ML-DFT (r2SCAN) predicts that Ga2MnSe3Te (I-4m2, tetragonal) has a hole mass of 0.97 m_e. ML-r²SCAN+rVV10 predicts that Cs2WBr2F4 (I4/mmm) has a hole mass of 12.3 m_e. ML-r²SCAN+rVV10 predicts that C4H6PrN3O7 (P3221, trigonal) has a hole mass of 8.5 m_e. ML-r²SCAN, averaged at 300 K, over all directions predicts that NaO2Rh (C2/c, monoclinic) has a mean hole mass of 4.0 mₑ. ML-r²SCAN+rVV10 gives F6GeHf (Cmme, orthorhombic) a hole mass of 1.92 m_e. ML-r²SCAN+rVV10 predicts that SnAsS (P-1) has a hole mass of 0.48 m_e. ML-DFT (r2SCAN) gives CsAgTa2O6 (P4/mmm) a hole mass of 1.85 m_e. ML-r²SCAN+rVV10 predicts that CaCl2O2Pb2 (C2/m, monoclinic) has a hole mass of 2.11 m_e. ML-DFT (r2SCAN) predicts that HfS5Sm2 (Pnma, orthorhombic) has a hole mass of 0.69 m_e. ML-HSE06 with spin-orbit coupling where it matters, averaged at 300 K, over all directions predicts that Al4SSb2SeTe (P21/m, monoclinic) (carriers: holes) has a mean hole mass in HSE06 of 0.48 mₑ. ML-DFT (r2SCAN) predicts that K3LiMo2O8·6H2O (R3c, rhombohedral) has a hole mass of 26.8 m_e. ML-r²SCAN+rVV10 predicts that Ba5Sb2OSe (P4/mmm) has a hole mass of 0.34 m_e. ML-r²SCAN+rVV10 gives H7Hf7I5Mn3N (Cc, monoclinic) a hole mass of 4.2 m_e. ML-r²SCAN+U gives HfMnO8V2 (C2/m, monoclinic) a hole mass of 6.3 m_e. ML-r²SCAN+rVV10 predicts that BaCeK2S4 (Imma, orthorhombic) has a hole mass of 1.75 m_e. ML-r²SCAN+rVV10 gives Cu4OI2 (C2) a hole mass of 1.13 m_e. ML-r²SCAN+U gives NiMnTeO6 (P42nm) a hole mass of 3.4 m_e. ML-DFT (r2SCAN) predicts that Se4SnTe8Zn11 (Cc, monoclinic) has a hole mass of 0.66 m_e. ML-DFT (r2SCAN) predicts that Rb3Bi(PO4)2 (P-3m1) has a hole mass of 2.69 m_e. ML-DFT (r2SCAN) gives ZnNiFeInO5 (Imma) a hole mass of 1.55 m_e. ML-DFT (r2SCAN) gives RuSe6SnSr2 (P21/c, monoclinic) a hole mass of 1.69 m_e. ML-r²SCAN+rVV10 predicts that C11H15N3O3 (P21, monoclinic) has a hole mass of 9.8 m_e. ML-r²SCAN+rVV10 predicts that O2SeSr3 (Immm, orthorhombic) has a hole mass of 0.94 m_e. ML-r²SCAN+rVV10 predicts that Rb2MoBr2Cl4 (I4/m) has a hole mass of 3.4 m_e.